A fitted model's guesses for real and hypothetical materials:

formula & symmetry & theory & result \\
\hline
Cmcm NaAlF4(010) on F-43m BP(110) & - & ML-r2SCAN+rVV10 with HSE06 band edges & VBM of the film relative to the substrate -3.58 eV \\
Bi$_2$Se$_2$Te & R$\bar{3}$m & ML-r2SCAN meta-GGA & incompressibility 23.5 GPa \\